ML-r²SCAN gives FeZn₂Sn₄ (space group Im3̄, no. 204) an E_form of 0.17 eV/atom.
ML-r²SCAN predicts that LaBi2As5 (space group I-43m) has an E_form of -0.39 eV/atom.